Estimates, from a fitted model

For each compound: ML-estimated high-frequency dielectric constant; ML-estimated average atomic volume [Å³]; ML-estimated thermal conductivity [W/(m K)]; ML-estimated bulk modulus B [GPa]; ML-estimated heat of formation [eV/atom]
Ta2Te4O13: 4.4, 15.43, 1.94, 35.0, -1.8
Sc6MoO12 (R-3): 4.8, 11.45, 4.00, 174, -3.5
BrC$_4$KN$_4$: 2.4, 19.17, 2.17, 9.6, 0.17
K0.2Na0.8F: 1.8, 13.81, 6.6, 43.4, -3.0
Bi$_{27}$I$_{17}$Ti$_6$: 14, 35.5, 0.59, 23.5, -0.40
KFe(MoO4)2: 3.7, 16.38, 2.67, 31.0, -2.0
Cs3VF8: 2.1, 20.1, 0.83, 20.1, -3.1
CrN$_2$ (chromium dinitride): 17, 7.92, 56, 332, -0.38
LiNbCl6: 3.9, 23.8, 1.05, 12.8, -1.6
DyInO$_3$ (dysprosium indate): 3.8, 13.99, 9.1, 165, -2.9
Ba$_{0.8}$Sr$_{0.2}$F$_2$: 2.1, 18.88, 3.14, 60, -4.2
AlSe: 6.3, 24.3, 14.3, 30.1, -1.0
AuBN$_2$ (P6$_3$mc): 7.7, 11.88, 20.6, 90, -0.01
B$_6$KSbSe$_{11}$: 6.0, 23.1, 1.53, 21.2, -0.34
Gd$_{0.15}$Y$_{0.85}$VO$_4$ (I4$_1$/amd): 4.0, 13.46, 8.2, 130, -3.2
Tb2Hf0.03C0.97N2O2: 3.8, 14.35, 4.94, 126, -2.4